1. V3W5 (110) surface (space group No. 123): ML-r2SCAN meta-GGA WF 4.82 eV
2. amorphous As28Sn8Ta28Te36: ML-r2SCAN+rVV10 (remark: a learned potential made the glass) density 7.66 g cm⁻³
3. Sc3GeSi4 (space group Amm2): ML-DFT (PBEsol) shear elastic modulus 68 GPa
4. Ba6Ga23 (space group No. 225): ML-r2SCAN, quasi-harmonic to first order r²SCAN orientation-averaged coefficient of linear thermal expansion at 300 K 19.9 ×10⁻⁶ K⁻¹
5. MoGa on amorphous ZrO2: ML-r2SCAN meta-GGA (remark: a learned potential made the glass) unrelaxed work of separation 1.05 J m-2
6. magnesium hydroxyfluoride (space group No. 166): ML-r2SCAN+rVV10 electron band mass 0.52 m_e
7. Sr3H2As4O14 (space group No. 15): ML-r2SCAN meta-GGA formation energy -1.97 eV per atom
8. Ga-doped Cu at 450 K: ML-r2SCAN meta-GGA Gibbs energy of GB segregation -0.23 eV
9. In(101)/BaS(100) stack: ML-r2SCAN+rVV10 (remark: this method failed a lab check) work of separation 0.54 J m-2
10. amorphous Si0.75Y0.25O1.875: ML-r2SCAN meta-GGA (remark: a learned potential made the glass) estimated Eg including tail states 4.77 eV
11. tetragonal ZrO2(001)/YTaO4(001): ML-r2SCAN+rVV10 with HSE06 band edges valence band discontinuity ΔEv (positive if higher in ZrO2) -0.20 eV
12. SrZrO3/KTa0.5Sb0.5O3 on Sr0.5Ca0.5TiO3(001): an ML model of a dielectric-dependent hybrid with spin–orbit coupling (remark: this method failed a lab check) conduction band discontinuity ΔEc (positive if higher in KTa0.5Sb0.5O3) -0.68 eV
13. Y9In9Ga4Co15 (space group No. 14): ML-r2SCAN meta-GGA shear elastic modulus 45.5 GPa
14. CsNdP2S7 (space group P21/c), (110) surface: ML-r2SCAN+rVV10 surface energy σ 0.31 J m-2
15. ZnNpO4 (space group Cmmm), Np migration by the interstitial mechanism, charge: 2, path: the easiest: ML-r2SCAN on a learned potential's paths migration barrier 1.56 eV
16. SrFeIn5 (space group P4/mmm), (110) surface: ML-RPBE RPBE adsorption energy of CO -1.02 eV